Calculated results with some random noise added

Si-I, indium–platinum defect pair (In_Si–Pt_Si); approximate HSE06; binding energy of the complex for (In_Si–Pt_Si)^{1+} formed from In_Si^{0} + Pt_Si^{1+} (energy released on pairing) 1.44 eV
HfO2 (space group No. 29), carbon–strontium defect pair (C_O–Sr_Hf); approximate HSE06; (0/1+) thermodynamic transition level above the valence band edge 3.41 eV